Machine-learning estimates, not calculations

{"formula": "P42/mnm RuO2(110) on P6422 TaSi2(0001)", "xc": "surrogate r2SCAN+rVV10", "work of separation (WoS) [J m-2]": 3.1}
{"formula": "R-3m KLaTe2(0001) covered by Fd-3m HfMo2(111)", "xc": "surrogate r2SCAN+rVV10", "remark": "this method failed a lab check: work of separation", "work of separation (WoS) [J m-2]": 0.4}
{"formula": "F-43m ZnSe(110) on I-42d CuGaSe2(101)", "xc": "surrogate r2SCAN+rVV10", "work of separation (WoS) [J m-2]": 0.4}
{"formula": "Im-3m K(111) covered by P63/mmc C(0001)", "xc": "surrogate r2SCAN+rVV10", "work of separation (WoS) [J m-2]": 0.5}
{"formula": "Ni(111) on MgAl2O4(001) (spinel structure)", "xc": "surrogate r2SCAN+rVV10", "remark": "this method failed a lab check: a work of adhesion's change between two substrates", "interfacial cleavage energy [J m-2]": 1.1}
{"formula": "Pnnm CaBr2(010) covered by Fm-3m DyH2(110)", "xc": "surrogate r2SCAN+rVV10", "remark": "this method failed a lab check: work of separation", "work of separation (WoS) [J m-2]": 0.5}
{"formula": "P4/mmm TaRu(101) covered by Im-3m K(110)", "xc": "surrogate r2SCAN+rVV10", "work of separation (WoS) [J m-2]": 1.1}
{"formula": "C2/m As2Te3(100) covered by R-3c CaCO3(10-14)", "xc": "surrogate r2SCAN+rVV10", "work of separation (WoS) [J m-2]": 0.2}
{"formula": "ruthenium diboride-structured OsB2(110)/K(110) interface", "xc": "surrogate r2SCAN+rVV10", "remark": "this method has passed no lab check, and failed one on pairs that react", "interfacial cleavage energy [J m-2]": 1.4}
{"formula": "R-3m Bi2Te3(0001) covered by P63/m PrBr3(10-10)", "xc": "surrogate r2SCAN+rVV10", "work of separation (WoS) [J m-2]": 0.2}
{"formula": "P61 In2Se3(10-10) covered by I-43d Y2C3(110)", "xc": "surrogate r2SCAN+rVV10", "remark": "this method failed a lab check: work of separation", "work of separation (WoS) [J m-2]": 2}
{"formula": "Fd-3m Mg2GeO4(110) on Pa-3 PtP2(110)", "xc": "surrogate r2SCAN+rVV10", "work of separation (WoS) [J m-2]": 1.8}